amorphous Ge₂₉Sb₃₅Te₃₆ / ML-r²SCAN+rVV10 (remark: a learned potential made the glass) / elastic modulus 29.8 GPa
amorphous La₀.₄Al₀.₃₄P₀.₁₈Si₀.₀₈OxNy (N/(N+O) = 0.7) / ML-r²SCAN+rVV10 (remark: a learned potential made the glass) / elastic modulus 116 GPa
amorphous La₀.₄₄Si₀.₂₉Hf₀.₂₇O₁.₇₈ / ML-r²SCAN+rVV10 (remark: a learned potential made the glass) / elastic modulus 90 GPa
amorphous Al₀.₅₄Hf₀.₂₇Si₀.₁₉OxNy (N/(N+O) = 0.5) / ML-r²SCAN+rVV10 (remark: a learned potential made the glass) / elastic modulus 175 GPa
amorphous Sc₀.₃₆Bi₀.₃₂Si₀.₂₈Mg₀.₀₄O₁.₆₂ / ML-r²SCAN+rVV10 (remark: a learned potential made the glass) / elastic modulus 78 GPa
amorphous W₀.₆₇Sn₀.₃₃O₂.₆₇ / ML-r²SCAN+rVV10 (remark: a learned potential made the glass) / elastic modulus 49.9 GPa
amorphous S₇₆Se₁₁Ta₁₃ / ML-r²SCAN+rVV10 (remark: a learned potential made the glass) / elastic modulus 15.3 GPa
amorphous Na3Te68Sb29 / ML-r²SCAN+rVV10 (remark: a learned potential made the glass) / elastic modulus 21.4 GPa